A fitted model's guesses for known or invented materials.

When PbBi2Te2S2 in R-3m, no. 166 is calculated with ML-r2SCAN+rVV10, the mean electron effective mass is 0.159 electron masses.
When TiNi5Ga2 in I4/mmm is calculated with ML-r²SCAN, the shear modulus is 84 GPa.